Machine-learning estimates, not calculations

According to ML-HSE06, Te in place of one C atom beside N at a C site in 3C-SiC (space group F-43m) has an energy gain upon N_C(+1) + Te_C(+2) + e⁻ → N_C–Te_C(+2) of -0.32 eV.
At the ML-estimated HSE06 level, the B_Hf-Ta_Hf pair in monoclinic HfO2 (space group P21/c) shows a binding energy in the neutral charge state of 4.09 eV.